Estimates, from a fitted model

Columns: ML-estimated formation enthalpy [eV/atom]; ML-estimated Debye temperature θ_D [K]
Ni$_{3}$Ge$_{2}$ | -0.32, 384
La$_{0.26}$Ce$_{0.74}$O$_{1.915}$ | -3.81, 436
CaSn4 | -0.38, 194
Gd$_{3}$Ni$_{4}$ | -0.38, 225
ZnH6SeO7 | -1.11, 346
Ga0.01In2.075S3 (Fd-3m) | -0.74, 236
Ge$_{2}$Mn | -0.07, 390
VCl$_{5}$ | -1.08, 169
CeGa$_{3}$ | -0.59, 277
Hg$_{3}$CO$_{2}$F$_{6}$ | -1.57, 172
Sr$_{4}$Na$_{2}$Nb$_{2}$Br$_{2}$O$_{15}$ | -2.28, 375
Ga5AgS8 (P-42m) | -0.84, 290
Co$_{0.32}$Zn$_{0.68}$Fe$_{2}$O$_{4}$ (Fd$\bar{3}$m, #227) | -1.71, 535
Cd3AsSe4Br | -0.55, 171
EuI$_{3}$ | -1.50, 116
SbCu | -0.03, 241
Li$_{2}$PdBr$_{4}$ | -1.26, 172
Na$_{2}$ZrH$_{6}$ | -0.39, 482
Rb3N | 0.08, 103
CaPbF$_{4}$ | -3.25, 305
H$_{5}$O$_{7}$ | -0.28, 304
Na$_{2}$O$_{1.2}$Pt$_{0.8}$ | -1.18, 283
TiSiO$_{4}$ | -3.20, 727
Rb$_{0.85}$Ag$_{0.15}$CaF$_{3}$ | -3.60, 349
Ce4Sn2SiS12 | -1.64, 266
Na$_{2}$Ca | -0.01, 180
WI3 | -0.21, 112
GdIn$_{13}$ (Fm$\bar{3}$c, #226) | -0.16, 157
Zr$_{0.95}$C$_{0.05}$N$_{0.56}$ | -1.55, 439
Y$_{6}$CoSi$_{2}$S$_{14}$ | -1.83, 333
K$_{3}$BaZrH$_{5}$F$_{14}$ | -2.89, 253
Ag$_{2}$AsHO$_{4}$ | -0.93, 200